Surrogate-model predictions for known or invented materials.

Calculations on monoclinic C₆H₄N₂S₂ (No. 14) with ML-r²SCAN+rVV10 yield a mean electron mass of 3.7 electron masses. Calculations on hexagonal CsMgVO₄ (No. 182) with ML-r²SCAN yield a mean electron mass of 7.1 electron masses. With ML-r²SCAN, we obtain for Fr2SrNb3VO12 (I4/mmm) a mean electron mass of 0.51 electron masses. Calculations on Rb2GdBiO4 (C2) with ML-r²SCAN+rVV10 yield a mean electron mass of 0.79 electron masses.